Output of a DFT surrogate for possibly hypothetical materials (not first-principles results):

When an antimony atom occupying a chromium lattice site (SbCr) in CrHfTiO7 [P2/c, no. 13] is calculated with ML-HSE06 (remark: further charges may be stable), the E(+1/0) - E_VBM is 1.45 eV.
When ScNO4 [P3121] is calculated with ML-r2SCAN, the ε(0) is 5.75.